Surrogate-model predictions for real and hypothetical materials (not simulated directly).

- P4Se6(001) slab (space group P2_1/c, no. 14): ML-r2SCAN+rVV10 surface formation energy 0.2 J/m²
- Th4Te4SO3(110) slab (space group P4/nmm, no. 129): ML-r2SCAN+rVV10 surface formation energy 0.9 J/m²
- Sr4Se2SO(310) slab (space group Ima2, no. 46): ML-r2SCAN+rVV10 surface formation energy 0.7 J/m²
- ZnLa2O4(110) slab (space group I4/mmm, no. 139): ML-DFT (r2SCAN) surface formation energy 0.8 J/m²
- CdAs2 (space group I4122), (411) surface: ML-DFT (r2SCAN) surface formation energy 0.6 J/m²
- Bi3Nb5B2Te2Se6(01-1) slab (space group P-1, no. 2): ML-r2SCAN+rVV10 surface formation energy 0.3 J/m²
- NbPdTe2 (space group P21/c), (100) surface: ML-r2SCAN+rVV10 surface formation energy 0.2 J/m²
- Zn2Pd9Hf(112) slab (space group P4/mmm, no. 123): ML-DFT (r2SCAN) surface formation energy 1.6 J/m²
- Zr2IrGa3 (space group Cm), (71-2) surface: ML-DFT (r2SCAN) surface formation energy 1.6 J/m²
- ThBe3H8(221) slab (space group Pm-3m, no. 221): ML-DFT (r2SCAN) surface formation energy 0.6 J/m²
- AuP5O14(10-1) slab (space group P2_1/c, no. 14): ML-r2SCAN+rVV10 surface formation energy 0.5 J/m²
- TlIn2BSe4 (space group I222), (101) surface: ML-r2SCAN+rVV10 surface formation energy 0.3 J/m²